Learned estimates of DFT results for real and hypothetical materials

According to ML-r²SCAN+rVV10, hexagonal TaSi$_2$(0001) deposited on cubic Y$_2$O$_3$(110) (remark: this method failed a lab check) has a work per unit area to separate the interface into two free surfaces of 1.6 J m⁻².
At the ML-r²SCAN+rVV10 level, cubic KBr(100) deposited on cubic CoAl$_2$O$_4$(100) (remark: this method failed a lab check) shows a work per unit area to separate the interface into two free surfaces of 0.8 J m⁻².
According to ML-r²SCAN+rVV10, hexagonal PdTe(10-11) deposited on hexagonal Ru$_7$B$_3$(0001) (remark: this method failed a lab check) has a work per unit area to separate the interface into two free surfaces of 3.0 J m⁻².
According to ML-r²SCAN+rVV10, cubic BN(110) deposited on orthorhombic MgTi$_2$O$_5$(001) (remark: this method failed a lab check) has a work per unit area to separate the interface into two free surfaces of 1.4 J m⁻².
According to ML-r²SCAN+rVV10, cubic InAs(110) deposited on tetragonal WSi$_2$(110) (remark: this method failed a lab check) has a work per unit area to separate the interface into two free surfaces of 1.6 J m⁻².
According to ML-r²SCAN+rVV10, tetragonal Ga$_2$AsP(100) [zincblende (110)] deposited on rhombohedral KYS$_2$(0001), fit 2 (remark: this method failed a lab check) has a work per unit area to separate the interface into two free surfaces of 0.2 J m⁻².
According to ML-r²SCAN+rVV10, hexagonal Mg(10-10) deposited on tetragonal MgSb$_2$O$_6$(101) (remark: this method failed a lab check) has a work per unit area to separate the interface into two free surfaces of 3.5 J m⁻².
At the ML-r²SCAN+rVV10 level, Fm-3m CaSe(100) on Pnma BeAl2O4(100), fit 2 (remark: this method failed a lab check) shows a work per unit area to separate the interface into two free surfaces of 1.3 J m⁻².